Formula; Theory; Remark; Work of separation (WoS) [J m-2]
C2/c CaGa4O7(100) on I-4 ZnAl2Te4(100); ML-r²SCAN+rVV10; this method failed a lab check; 0.66
copper(100) [Fm3̄m] on a Pd₇Se₄(110) [P2₁2₁2] substrate; ML-r²SCAN+rVV10; this method failed a lab check; 2.61